Output of a DFT surrogate:

amorphous Ge–As–S (40 at.% Ge, 10 at.% As and 50 at.% S) was studied in ML-r2SCAN+D3 (remark: a learned potential made the glass), where its energy of formation (E_form) equals -0.16 eV/atom.

monoclinic Sr2CrO4 (space group No. 14) (at 300 K) was studied in ML-r2SCAN+U, where its κ_L (isotopically pure) equals 1.44 W/m-K.

orthorhombic Mn4GeSe4 (space group No. 50) was studied in ML-r2SCAN+rVV10, where its heat of formation equals -0.66 eV/atom.

Within ML-r2SCAN+rVV10, tetragonal Co10Ag4Po4Te8Mo (space group No. 123) is found to have a heat of formation of 0.04 eV/atom.

orthorhombic SnBi2S4 (space group No. 62) was studied in ML-r2SCAN+rVV10, where its effective mass of electrons equals 0.36 mₑ.

Within ML-r2SCAN with HSE06 band edges, IrSn in contact with CdSe(10-10) (remark: this method failed a lab check) is found to have an electron barrier height of 0.03 eV.

Within ML-r2SCAN, quasi-harmonic to first order, ternary skutterudite Co2Ge3Se3 is found to have an α_V/3 at 300 K (r2SCAN) of 9.1 ×10⁻⁶ K⁻¹.

orthorhombic CdIn2Br4 (space group No. 65) was studied in ML-r2SCAN+rVV10, where its hole effective mass m_h* equals 0.59 mₑ.

rhombohedral CoRh4Ga3 (space group No. 166) was studied in ML-r²SCAN, where its unscreened plasma frequency equals 3.50 eV.

Ca2Ti3O8 (space group C2/m) was studied in ML-r²SCAN, where its shear elastic modulus equals 60 GPa.

a crystalline Hf3WC4 electrode on a-HfO2 was studied in ML-r²SCAN (remark: a learned potential made the glass), where its unrelaxed work of adhesion equals 2.05 J m-2.

the Mo2N(001)/Cr(110) interface was studied in ML-r2SCAN+rVV10 (remark: this method failed a lab check), where its work of separation W_sep equals 3.82 J m-2.

H at an interstitial site in monoclinic SrMoO4 (space group No. 14) was studied in ML-HSE06 (remark: further charges may be stable), where its ε(+1/0) − E_v equals 4.32 eV.

the (111) tetragonal Ni5Ga3B2 surface (space group No. 127) was studied in ML-r²SCAN, where its γ_surf equals 1.50 J m-2.

Within ML-r²SCAN, the (100) Ce2Zr2O7 pyrochlore surface is found to have a γ_surf of 1.29 J m-2.

Zn(0001) on Si-ended Ti3SiC2(0001) (312 MAX structure) was studied in ML-r2SCAN+rVV10 (remark: this method failed a lab check), where its work of separation W_sep equals 1.71 J m-2.